Approximate values: calculated results with some random noise added.

Question: For He hopping between interstitial positions in 3C-carborundum (F-43m, #216, neutral charge state), what is the migration energy (E<sub>m</sub>) for three-dimensional transport in approximate r2SCAN? Answer: 1.65 eV.
Evaluating the (-/0) acceptor level above the valence band for N on Se's site next to a vacancy of Se in 2H-WSe2 (P63/mmc) with approximate r2SCAN gives 1.01 eV.
Approximate r2SCAN+rVV10 | 1L Sb<sub>2</sub>Te<sub>3</sub> supported on In(101) | work per unit area to rigidly separate the interface | about 0.65 J/m²
The predicted single-vacancy formation energy for Vac<sub>Ag</sub>-mediated Pd<sub>Ag</sub> diffusion in fcc metallic silver (Fm-3m, #225), using approximate r2SCAN, is 0.5 eV.
Note on Pd hopping between interstitial positions in hexagonal boron nitride (P6<sub>3</sub>/mmc, #194, neutral charge state): migration barrier in the (0 0 1) plane with approximate r2SCAN is 0.2 eV.
Based on approximate r2SCAN+rVV10, the work per unit area to rigidly separate the interface for monolayer SnS2 on AuAl2(111) (remark: the sheet didn't stay whole) is estimated at 2.72 J/m².
The approximate r2SCAN highest transition-state energy among solute hops for Na migration by the vacancy mechanism in MgO (Fm-3m, rock-salt, on Mg's site, paired with a vacancy of Mg, charge -3) (remark: The guest and the vacancy have formal charges of one sign, so they may repel, and be kept together only by the definition) is 2.0 eV.
Next is a vertical Bi<sub>2</sub>Te<sub>2</sub>Se/SnSe<sub>2</sub> heterostructure of monolayers, where approximate r2SCAN+rVV10 with HSE06 band edges puts the CBO (Bi<sub>2</sub>Te<sub>2</sub>Se − SnSe<sub>2</sub>) at 0.1 eV.
Result for substitutional Bi on Ge or Si sites at the Si<sub>0.5</sub>Ge<sub>0.5</sub>/Si(110) interface (1.19×10¹⁴ per cm²) (remark: the alloy is an ordered stand-in), approximate HSE06 level, ΔE<sub>seg</sub> (Si<sub>0.5</sub>Ge<sub>0.5</sub> bulk → interface): about 0.0 eV.
The metastable (-/0) acceptor level above the valence band for the H–La complex (H<sub>i</sub>–La<sub>Hf</sub>) in monoclinic hafnium(IV) oxide (P2<sub>1</sub>/c, #14), according to approximate HSE06, is 5.36 eV.
